{"compound": "CaW2Al4", "space_group": "I4/mmm", "system": "(101) surface", "method": "ML-DFT-r2SCAN", "vacuum work function [eV]": 3.2}
{"compound": "Zr7Ge3Ru2O9", "space_group": "P-1", "system": "(011) surface", "method": "ML-DFT-r2SCAN", "vacuum work function [eV]": 3.7}
{"compound": "Mg3Pt3Au2B", "space_group": "Pmc21", "system": "(011) surface", "method": "ML-DFT-r2SCAN", "vacuum work function [eV]": 4.3}
{"compound": "AlLu3Si3 (20-1)", "space_group": "C2/m", "method": "ML-DFT-r2SCAN", "vacuum work function [eV]": 3.2}
{"compound": "Cu4Pd5W (113)", "space_group": "P4/mmm", "method": "ML-DFT-PBEsol", "vacuum work function [eV]": 5.0}
{"compound": "BeC2V4 (010)", "space_group": "Cm", "method": "ML-DFT-r2SCAN", "vacuum work function [eV]": 3.8}
{"compound": "Al11Ga3 (010)", "space_group": "Immm", "method": "ML-DFT-PBEsol", "vacuum work function [eV]": 4.3}
{"compound": "MnRh3Y2 (10-14)", "space_group": "R-3m", "method": "ML-DFT-r2SCAN", "vacuum work function [eV]": 3.4}
{"compound": "CeNi2Ag", "space_group": "Fm-3m", "system": "(110) surface", "method": "ML-DFT-r2SCAN", "vacuum work function [eV]": 3.1}
{"compound": "Se3Th2 (102)", "space_group": "Pnma", "method": "ML-DFT-r2SCAN", "vacuum work function [eV]": 3.6}
{"compound": "NSc3Zr (01-12)", "space_group": "P-3m1", "method": "ML-DFT-r2SCAN", "vacuum work function [eV]": 3.3}
{"compound": "Al3V (110)", "space_group": "P4/mmm", "method": "ML-DFT-r2SCAN", "vacuum work function [eV]": 4.1}